Estimated by a model fitted to DFT

With estimated DFT-HSE06, we obtain for Cl substituting for C paired with antisite C on the Si sublattice in zinc-blende silicon carbide a binding energy ((C(Si)–Cl(C))[+3] from C(Si)[0] + Cl(C)[+3], positive if bound) of 1.36 eV.

Calculations on Cu at an interstitial site paired with a Hf vacancy in monoclinic hafnia with ML-predicted DFT-HSE06 yield a binding energy ((V(Hf)–Cu(i))[-1] from V(Hf)[-3] + Cu(i)[+2], positive if bound) of 4.41 eV.